Estimates for ideal, clean interfaces

Task: estimate the surrogate r²SCAN+rVV10 result for tetragonal Ti5Se4(100) with an orthorhombic CaTi2O4(010) overlayer.
Answer: interfacial work of separation 1 J/m2

Task: estimate the surrogate r²SCAN+rVV10 result for trigonal Ge2Sb2Te5(0001) with a cubic Pd3Sn(111) overlayer (remark: this method failed a lab check: work of separation).
Answer: interfacial work of separation 1 J/m2

Q: What does surrogate r²SCAN+rVV10 give for orthorhombic Sr2Si(100) with a trigonal Ti6O(10-10) overlayer (remark: this method failed a lab check: work of separation)?
A: The interfacial work of separation is 1.8 J/m2.

Q: What does surrogate r²SCAN+rVV10 give for cubic NbC(100) with a CrB-type NiB(010) overlayer?
A: The interfacial work of separation is 2.2 J/m2.

Q: What does surrogate r²SCAN+rVV10 give for Fm-3m Ca(100) on F-43m VFeSb(100) (remark: this method failed a lab check: work of separation)?
A: The interfacial work of separation is 2.2 J/m2.

Q: What does surrogate r²SCAN+rVV10 give for body-centered tetragonal In(101) with a hexagonal Sc5Si3(10-10) overlayer?
A: The interfacial work of separation is 2.2 J/m2.

Q: What does surrogate r²SCAN+rVV10 give for B2 TiTc(100) with a cubic LaTe(100) overlayer?
A: The interfacial work of separation is 2.4 J/m2.

Q: What does surrogate r²SCAN+rVV10 give for Cmce Ba2PdF6(100) on Pnnm In4Te3(010)?
A: The interfacial work of separation is 0.5 J/m2.

Task: estimate the surrogate r²SCAN+rVV10 result for AlB2-type YSi2(11-20) with a β-W(110) overlayer.
Answer: interfacial work of separation 3.7 J/m2

Q: What does surrogate r²SCAN+rVV10 give for β-BaO2H2(001) with a bcc Mo(111) overlayer (remark: this method failed a lab check: work of separation)?
A: The interfacial work of separation is 1.1 J/m2.

Task: estimate the surrogate r²SCAN+rVV10 result for fluorite-type NiSi2(110) with a tetragonal Mo2B(001) overlayer.
Answer: interfacial work of separation 4.3 J/m2

Q: What does surrogate r²SCAN+rVV10 give for a Mg(0001)/MoO2(100) stack (remark: this method has passed no lab check, and failed one on pairs that react)?
A: The interfacial work of separation is 1.9 J/m2.

Q: What does surrogate r²SCAN+rVV10 give for β-BaCu4S3(010) with a hexagonal WC(10-10) overlayer (remark: this method failed a lab check: work of separation)?
A: The interfacial work of separation is 0.9 J/m2.

Task: estimate the surrogate r²SCAN+rVV10 result for orthorhombic K2S3(100) with a marcasite-type NiSb2(010) overlayer (remark: this method failed a lab check: work of separation).
Answer: interfacial work of separation 0.5 J/m2

Task: estimate the surrogate r²SCAN+rVV10 result for hexagonal WN(0001) with a cubic ScB12(111) overlayer.
Answer: interfacial work of separation 7.1 J/m2

Q: What does surrogate r²SCAN+rVV10 give for orthorhombic SrSnO3(010) with a cubic LiCl(100) overlayer?
A: The interfacial work of separation is 0.8 J/m2.

Task: estimate the surrogate r²SCAN+rVV10 result for MAX-phase Ti2GaN(0001) with a delafossite PtCoO2(11-20) overlayer.
Answer: interfacial work of separation 4.8 J/m2

Q: What does surrogate r²SCAN+rVV10 give for tetragonal BaWO4(001) with a cubic ZrRh3(100) overlayer (remark: this method failed a lab check: work of separation)?
A: The interfacial work of separation is 1.6 J/m2.

Task: estimate the surrogate r²SCAN+rVV10 result for Pm-3m TmTl(111) on P63mc BeO(10-10) (remark: this method failed a lab check: work of separation).
Answer: interfacial work of separation 1.5 J/m2

Task: estimate the surrogate r²SCAN+rVV10 result for a Ni(111)/TiAl-terminated Ti3AlN(001) stack (remark: this method has passed no lab check, and failed one on pairs that react).
Answer: interfacial work of separation 4.2 J/m2

Q: What does surrogate r²SCAN+rVV10 give for rhombohedral HgIn(11-20) with a hexagonal Pm(0001) overlayer?
A: The interfacial work of separation is 2.3 J/m2.

Task: estimate the surrogate r²SCAN+rVV10 result for tetragonal ZrAl3(001) with a L12 ScRh3(100) overlayer.
Answer: interfacial work of separation 6.6 J/m2

Q: What does surrogate r²SCAN+rVV10 give for cubic Fe(111) with a CrB-type NiB(010) overlayer?
A: The interfacial work of separation is 4.1 J/m2.

Q: What does surrogate r²SCAN+rVV10 give for R-3 Pd20Te7(11-20) on Pm-3m ScPt3(100)?
A: The interfacial work of separation is 3.1 J/m2.

Task: estimate the surrogate r²SCAN+rVV10 result for P4/mcc NbTe4(111) on Fd-3m LaRu2(111).
Answer: interfacial work of separation 2.4 J/m2

Task: estimate the surrogate r²SCAN+rVV10 result for a Cd(0001)/CaF2(110) stack (remark: this method failed a lab check: a work of adhesion's change between two substrates).
Answer: interfacial work of separation 0.4 J/m2

Task: estimate the surrogate r²SCAN+rVV10 result for orthorhombic CaZrO3(100) with an orthorhombic Ru5Si3(110) overlayer (remark: this method failed a lab check: work of separation).
Answer: interfacial work of separation 1.9 J/m2

Q: What does surrogate r²SCAN+rVV10 give for monoclinic La2Si2O7(001) with a hexagonal LaCu2(10-11) overlayer (remark: this method failed a lab check: work of separation)?
A: The interfacial work of separation is 1.1 J/m2.

Q: What does surrogate r²SCAN+rVV10 give for tetragonal ScPO4(100) with a rhombohedral KErS2(0001) overlayer?
A: The interfacial work of separation is 0.3 J/m2.

Q: What does surrogate r²SCAN+rVV10 give for Aem2 Ta3S2(010) on Im-3m Ta(100)?
A: The interfacial work of separation is 2.2 J/m2.

Q: What does surrogate r²SCAN+rVV10 give for R-3m PtCoO2(11-20) on Fm-3m Yb(111)?
A: The interfacial work of separation is 3.2 J/m2.

Task: estimate the surrogate r²SCAN+rVV10 result for Pu2C3-type Y2C3(100) with a fcc Pt(110) overlayer.
Answer: interfacial work of separation 4.4 J/m2